Q: What does ML-r2SCAN+rVV10 give for the As(0001)/1L ZrS<sub>2</sub> junction?
A: The unrelaxed work of separation W<sub>sep</sub> is 0.31 J/m^2.

Task: estimate the ML-r2SCAN+rVV10 result for the MoSi<sub>2</sub>(110)/1L TiS<sub>3</sub> junction.
Answer: unrelaxed work of separation W<sub>sep</sub> 1.65 J/m^2

Q: What does ML-r2SCAN+rVV10 give for the Ag(100)/1L arsenene junction?
A: The unrelaxed work of separation W<sub>sep</sub> is 0.82 J/m^2.

Q: What does ML-r2SCAN+rVV10 give for the Mo(110)/1L BiOCl junction?
A: The unrelaxed work of separation W<sub>sep</sub> is 0.89 J/m^2.